Machine-learning estimates, not calculations

compound, theory, remark, work of separation [J/m²]
ScSi(010) (Cmcm) with a TaSi2(0001) (P6422) overlayer, estimated r2SCAN+rVV10, -, 3.22
Ni3Si(111) (Pm-3m) with a ScPd3(111) (Pm-3m) overlayer, estimated r2SCAN+rVV10, -, 3.62
Sr2PdO3(001) (Immm) with a Pd(110) (Fm-3m) overlayer, estimated r2SCAN+rVV10, this method failed a lab check: work of separation, 1.6
Au(111) on RuB2(210) (ruthenium diboride structure), estimated r2SCAN+rVV10, "this method has passed no lab check, and failed one on pairs that react", 2.74